Machine-learning estimates, not calculations

With ML-r2SCAN+rVV10, we obtain for the NiSb(0001)/TiSi₂(021) (Cmcm) interface a work of separation (WoS) of 3.46 J m-2.
Calculations on the WC(112̄0)/t-ZrO₂(100) interface with ML-r2SCAN+rVV10 (remark: this method failed a lab check: work of separation) yield a work of separation (WoS) of 2.44 J m-2.
Calculations on Pm-3m YB6(110) on P63/m Nb3Se4(10-10) with ML-r2SCAN+rVV10 yield a work of separation (WoS) of 1.86 J m-2.
Calculations on the LaRh(001)/BaB₂Se₆(001) interface with ML-r2SCAN+rVV10 (remark: this method failed a lab check: work of separation) yield a work of separation (WoS) of 1.88 J m-2.
With ML-r2SCAN+rVV10, we obtain for the AuSn(0001)/NaTmS₂(0001) interface (remark: this method failed a lab check: work of separation) a work of separation (WoS) of 0.94 J m-2.
Calculations on P42/mnm V8N(110) on Immm V3B4(001) with ML-r2SCAN+rVV10 yield a work of separation (WoS) of 6.16 J m-2.
With ML-r2SCAN+rVV10, we obtain for the PdSi(011)/Nb₂AlC(0001) interface a work of separation (WoS) of 3.94 J m-2.
Calculations on the Mg(0001)/SrPd₅(0001) interface with ML-r2SCAN+rVV10 yield a work of separation (WoS) of 3.87 J m-2.